{"compound": "ZnSe(001) contacted by ScPt", "method": "ML-r²SCAN with HSE06 band edges", "remark": "this method failed a lab check", "n-type Schottky barrier [eV]": 0.72}
{"compound": "melt-quenched amorphous Al-Hf-O-N (cation ratio Al:Hf = 53:47, N/(N+O) = 0.11)", "method": "ML-r²SCAN+rVV10", "remark": "a learned potential made the glass", "E [GPa]": 159}
{"compound": "H-terminated diamond(110) contacted by ZrGe", "method": "ML-r²SCAN with HSE06 band edges", "remark": "this method failed a lab check", "n-type Schottky barrier [eV]": 4.71}
{"compound": "hexagonal Y2HfB6", "space_group": "P6/mmm", "method": "ML-r2SCAN meta-GGA", "formation enthalpy [eV per atom]": -0.77}
{"compound": "ZnMoB4", "space_group": "P6/mmm", "method": "ML-r2SCAN meta-GGA", "predicted energy gap [eV]": 0.00}
{"compound": "Fm-3m Pb(100) on Pnma Co2Si(001)", "method": "ML-r²SCAN+rVV10", "remark": "this method failed a lab check", "ideal work of separation [J m⁻²]": 2.07}
{"compound": "Si(100) contacted by ScNi2Ga, with segregated W", "method": "ML-r2SCAN meta-GGA", "interface energy per unit area [J m⁻²]": 0.27}
{"compound": "Ca3Ta4O13", "space_group": "P-1", "system": "at 300 K", "method": "ML-r2SCAN meta-GGA", "lattice contribution to thermal conductivity in the isotopically pure limit [W m-1 K-1]": 2.97}
{"compound": "orthorhombic Pb2CdSi2O7", "space_group": "Fddd", "method": "ML-DD-r²SCANH with spin-orbit coupling", "predicted energy gap [eV]": 4.91}
{"compound": "melt-quenched amorphous La-Si-Al-O-N (cation ratio La:Si:Al = 43:41:16, N/(N+O) = 0.2)", "method": "ML-r2SCAN meta-GGA", "remark": "a learned potential made the glass", "predicted band gap including tail states [eV]": 3.40}
{"compound": "orthorhombic Sc2GeO5", "space_group": "Imm2", "method": "ML-r2SCAN meta-GGA", "shear modulus G [GPa]": 67}
{"compound": "monoclinic NdOsSi(001) surface", "space_group": "Cm", "method": "ML-r²SCAN+rVV10", "electron work function [eV]": 2.61}
{"compound": "Cu5MoO4", "space_group": "P-1", "system": "(01-1) surface", "method": "ML-RPBE", "ΔE_Cl (RPBE) [eV]": -0.85}
{"compound": "Si(100) contacted by HfAl3, with segregated Zn", "method": "ML-r2SCAN meta-GGA", "interface energy per unit area [J m⁻²]": 1.11}
{"compound": "rhombohedral (NO)(AsF6)", "space_group": "R3", "method": "ML-r²SCAN+rVV10", "effective mass (holes) [m₀]": 26.3}
{"compound": "Ti0.6Ca0.4O1.6 deposited on InGaP2", "method": "ML-r²SCAN with hybrid band edges", "remark": "a learned potential made the glass; this method failed a lab check", "conduction-edge offset (insulator relative to the semiconductor) [eV]": 1.26}
{"compound": "CaHf2Sc4MnS12", "space_group": "P1", "system": "Hf vacancy", "method": "ML-HSE06 hybrid DFT", "remark": "further charges may be stable", "(−1/0) charge transition level above the VBM [eV]": 0.72}
{"compound": "Ag(111) on LiTaO3(11−20) (lithium niobate structure)", "method": "ML-r²SCAN+rVV10", "remark": "this method failed a lab check", "ideal work of separation [J m⁻²]": 0.69}
{"compound": "Si(110) contacted by W5Si3, with segregated Sb", "method": "ML-r²SCAN with HSE06 band edges", "remark": "this method failed a lab check", "n-type Schottky barrier [eV]": 0.38}
{"compound": "monoclinic CsNdW2O8(301) surface", "space_group": "C2/c", "method": "ML-r2SCAN meta-GGA", "remark": "4f levels left out", "ionization potential (IP) [eV]": 6.78}
{"compound": "Zr3N4", "space_group": "Pnma", "system": "Nb on Zr's site", "method": "ML-HSE06 hybrid DFT", "remark": "further charges may be stable", "(−1/0) charge transition level above the VBM [eV]": 2.25}
{"compound": "SrMg2As2(0001) (P-3m1) with a BaAgP(10-10) (P63/mmc) overlayer", "method": "ML-r²SCAN+rVV10 with HSE06 band edges", "valence band step from the substrate to the film [eV]": 0.76}
{"compound": "cubic Mg3In2Si3O12", "space_group": "Ia-3d", "system": "oxygen-site nitrogen", "method": "ML-HSE06 hybrid DFT", "remark": "further charges may be stable", "(0/+1) charge transition level above the VBM [eV]": 1.90}
{"compound": "CuFeIn2O5", "space_group": "P-6m2", "method": "ML-r²SCAN+U", "predicted energy gap [eV]": 0.91}